Task: estimate the ML-r²SCAN result for Ta2V4SbS7 in Pm.
Answer: formation energy -1.1 eV per atom